Estimates, from a fitted model

Columns: ML-estimated effective mass of electrons [m₀]; ML-estimated coefficient of thermal conductivity [W/mK]; ML-estimated melting point T_m [K]
MnO8Se2Sr = 0.54 1.7 1097
CoC6N9 = 5.4 4.6 603
Hf2Dy2W7O28 = 2.80 2.1 1624
Zn₃.₄Cd₀.₆Se₄ = 0.135 4.0 1580
Bi₂C₂N₄S = 0.59 2.0 950
As₄MgNi = 0.447 11 1025
Cd₁.₄₅In₀.₂₂Dy₀.₈₈Sn₀.₄₅O₄ = 0.315 1.9 1761
Cd₁.₄₅Ga₀.₇₇In₀.₃₃Sn₀.₄₅O₄ = 0.223 3.9 1640